# Learned estimates of DFT results for real and hypothetical materials

Cs18Br19 (P2/m) / ML-r²SCAN / lattice contribution to the thermal conductivity at 300 K (directional average, single isotope per element, r2SCAN + BTE): 0.33 W/(m·K)
GaB7As8 (P4_2/mnm) / ML-r²SCAN / lattice contribution to the thermal conductivity at 300 K (directional average, single isotope per element, r2SCAN + BTE): 76 W/(m·K)
Cs2Y6P2Se7 (C2/m), at 300 K / ML-r2SCAN+rVV10 / isotopically pure lattice thermal conductivity: 2.15 W/(m·K)
GaNbO4 (C2/m) / ML-r2SCAN+rVV10 / lattice contribution to the thermal conductivity at 300 K (directional average, single isotope per element, r2SCAN + BTE): 8.8 W/(m·K)
CuTiSi2O7 (Cmcm), T = 300 K / ML-r²SCAN / isotopically pure lattice thermal conductivity: 6.7 W/(m·K)
Sr3AlO4F (I4/mcm) / ML-r²SCAN / lattice contribution to the thermal conductivity at 300 K (directional average, single isotope per element, r2SCAN + BTE): 1.79 W/(m·K)
YIn5GeS10 (P-1) / ML-r2SCAN+rVV10 / lattice contribution to the thermal conductivity at 300 K (directional average, single isotope per element, r2SCAN + BTE): 0.96 W/(m·K)
Er3O2F5 (Pnma), at 300 K / ML-r²SCAN / isotopically pure lattice thermal conductivity: 2.56 W/(m·K)
In3LuP4 (P-43m) / ML-r²SCAN / lattice contribution to the thermal conductivity at 300 K (directional average, single isotope per element, r2SCAN + BTE): 22.3 W/(m·K)
Sc3InSe6 (P-6m2), T = 300 K / ML-r²SCAN / isotopically pure lattice thermal conductivity: 2.11 W/(m·K)
Tl2BeGeS4 (P1), temperature: 300 / ML-r²SCAN / lattice contribution to the thermal conductivity at 300 K (directional average, single isotope per element, r2SCAN + BTE): 0.51 W/(m·K)
Hf3Be12Te2PbO21 (Cc), T = 300 K / ML-r²SCAN / isotopically pure lattice thermal conductivity: 3.6 W/(m·K)